Surrogate-model predictions

monoclinic HfO2, O monovacancy directly beside B at a site normally held by Hf
functional: surrogate HSE06
remark: shallow levels aren't counted
E(+2/+1) − E_VBM: 0.63 eV

α-Al2O3, extra F atom between lattice sites and a single O interstitial on neighbouring sites
functional: estimated HSE06
pair binding energy at total charge +2: 0.41 eV

wurtzite ZnO, Si_Zn substitutional defect next to the Sr_Zn substitutional defect
functional: surrogate HSE06
binding energy (positive if they attract) (Si_Zn(+2) + Sr_Zn(0) → Si_Zn–Sr_Zn(+2)): 0.16 eV

SiO2 (space group P3221), Cu on interstitial sites [0], α-quartz
functional: ML-estimated r2SCAN
diffusion barrier: 0.16 eV

GaP (space group F-43m), interstitial manganese diffusion, zinc-blende, charge +1
functional: ML-estimated HSE06
migration barrier: 0.58 eV

ZrO2, Sr_Zr–V_Zr complex, q = -6, tetragonal
functional: estimated r2SCAN
activation energy for migration: 3.14 eV

4H-SiC, N-on-C substitution adjacent to the K_i defect
functional: estimated HSE06
binding energy when E_F lies at the valence band's top: -0.48 eV

wurtzite AlN, Fe on Al's site next to Si on Al's site
functional: estimated HSE06
stabilization energy of the pair in Fe_Al(-1) + Si_Al(+1) → Fe_Al–Si_Al(0): 0.7 eV

rutile TiO2 (space group P42/mnm), one Li atom in place of a host Ti atom and a vacancy on the O sublattice on neighbouring sites
functional: ML-estimated HSE06
remark: shallow levels aren't counted
CBM-referenced depth of ε(+1/-1): 2.56 eV

InGaZnO4 (space group P2/m), iron in place of one indium atom next to a gallium atom at an interstitial site, an ordered alloy
functional: surrogate HSE06
stabilization energy of the pair in Fe_In(0) + Ga_i(+2) → Fe_In–Ga_i(+2): 2.37 eV

diamond cubic Si (space group Fd-3m), substitutional Pd on the Si sublattice paired with a F_i interstitial
functional: surrogate HSE06
reaction energy gain for Pd_Si(0) + F_i(-1) → Pd_Si–F_i(-1): 0.94 eV

tetragonal tin monoxide (space group P4/nmm), diffusion of interstitial vanadium, charge state +5
functional: ML-r2SCAN
migration barrier: 1.21 eV

SiGe, ordered as zinc blende (the real alloy is random), B atom occupying a Ge site beside an Au_Ge substitution
functional: ML-HSE06
remark: shallow levels aren't counted
0/-1 charge-state transition energy above the VBM: 0.25 eV

cubic Y2O3 (space group Ia-3), P_O-H_i complex
functional: surrogate HSE06
charge-conserving binding energy for P_O(-1) + H_i(+1) → P_O–H_i(0): 1.53 eV

ceria (CeO2) (space group Fm-3m), substitutional Ti on the Ce sublattice beside Ba in place of one Ce atom
functional: ML-estimated HSE06
remark: shallow levels aren't counted
+1/0 transition level relative to the CBM (downward): 2.84 eV

zinc-blende GaAs, Zr substituting for Ga in the first coordination shell of the F_As substitutional defect
functional: ML-HSE06
fixed-charge binding energy for F_As(0) + Zr_Ga(+1) → F_As–Zr_Ga(+1): 0.82 eV

2H-WS2 (space group P63/mmc), chlorine on the sulfur site paired with fluorine replacing a sulfur atom
functional: surrogate HSE06
binding energy (Fermi level at mid-gap): 0.31 eV

fluorite CaF2, nearest-neighbor pair of Li on the Ca site and substitutional Hf on the Ca sublattice
functional: ML-estimated HSE06
remark: shallow levels aren't counted
depth of the -1/-2 level below the CBM: 0.06 eV

hexagonal La2O3, C on the La sublattice next to the N_O substitutional defect
functional: ML-HSE06
remark: shallow levels aren't counted
distance of the +8/+6 level below the conduction band: 4.9 eV

zinc-blende AlAs, Zn on interstitial sites [+2]
functional: ML-predicted HSE06
kinetic barrier to long-range diffusion: 0.59 eV

BN (space group P63/mmc), Ru_i carrying total charge +1, hexagonal
functional: surrogate r2SCAN
diffusion barrier: 0.5 eV

C (space group Fd-3m), complex of O on the C site and interstitial C
functional: surrogate HSE06
remark: shallow levels aren't counted
energy of the 0/-1 transition above the valence band top: 3.72 eV

ZnSe (space group F-43m), Sc migration by the vacancy mechanism, zinc-blende, on Zn's site, paired with a vacancy of Zn, charge -1
functional: surrogate r2SCAN
migration barrier: 1.46 eV

wurtzite GaN (space group P63mc), O_N-Ti_Ga complex
functional: ML-estimated HSE06
fixed-charge binding energy for O_N(+1) + Ti_Ga(0) → O_N–Ti_Ga(+1): 0.24 eV